Approximate values from a learned model for known or invented materials:

ML-r2SCAN run on Mg6V6ZnO22 (P1), (10-1) surface, from the bulk band edges finished: IP = 8.13 eV
ML-r2SCAN run on ScAg/Ga2AsP(110) interface finished: interfacial energy per unit area (γ_int) = -1.00 J/m²
ML-HSE06 run on Li3Y3Te2O12 (Ia-3d), (110) surface, from the bulk band edges finished: IP = 7.37 eV
ML-r2SCAN+rVV10 with HSE06 band edges run on tetragonal SnO2(110)/monoclinic As2Te3(100) interface, fit 2 finished: VBO (SnO2 relative to As2Te3) = -3.08 eV
ML-r2SCAN run on monoclinic GeMnO6Sr2 (P2_1/c, #14) finished: predicted Eg = 1.18 eV
ML-r2SCAN with HSE06 band edges run on YB3O6 (Ibam), Co on Y's site, in the growth that favours it most (remark: further charges may be stable) finished: ΔHf (EF = E_VBM + Eg/2) = 1.47 eV
ML-r2SCAN+rVV10 run on HfOF2 (Immm), (001) surface, from the bulk band edges finished: IP = 9.35 eV
ML-r2SCAN run on Si27B48H25 glass (2.037 g/cc) (remark: a learned potential made the glass) finished: static relative permittivity εr = 13.6
ML-HSE06 run on PtSiS (R3m), Si vacancy (remark: further charges may be stable) finished: (+1/0) donor level above the valence band = 0.37 eV
ML-r2SCAN run on monoclinic MoN6Ti3 (C2/m, #12) finished: predicted Eg = 0.12 eV
ML-r2SCAN+rVV10 run on C14H15N3Se (P-1) finished: average electron effective mass = 5.3 m_0
ML-r2SCAN+rVV10 run on monoclinic Cl2H14O2PbSb13 (P2_1/m, #11), (0 0 1) face, from the bulk band edges finished: IP = 4.83 eV